About these data: all values are estimated by a machine-learned model of the named method and are neither calculated nor measured. Some random noise has been added.

For Si3N4 (P63/m) containing In on the Si sublattice and the Na_i defect as nearest neighbours, we find the ML-HSE06 binding energy (drop in energy from two distant neutral defects to one neutral pair) to be about 4.8 eV.
ML-HSE06 puts the binding energy for the nearest-neighbour pair of F substituting for O and an empty O lattice site in LaAlO3 (remark: all defects neutral) at -0.28 eV.
The predicted neutral-state binding energy for an extra Na atom between lattice sites next to Nb occupying one Hf site in HfO2 (P21/c), using ML-HSE06, is 0.8 eV.
Density functional theory with ML-HSE06 puts the pair binding strength (energy by which the neutral pair lies below its separate neutral constituents) for a defect pair in LaAlO3 with Mg occupying one La site next to Cl substituting for O at about 5.42 eV.
Our ML-HSE06 estimate of the binding energy (neutral pair relative to its separate neutral parts, positive if bound) for the nearest-neighbour configuration of the P-on-N substitution and a single H interstitial in BN (F-43m) is 1.0 eV.
Result for Cl on the O sublattice immediately neighbouring the W_i defect in ZrO2, ML-HSE06 level, binding energy (cost of moving the two defects far apart, all species neutral): -1.12 eV.
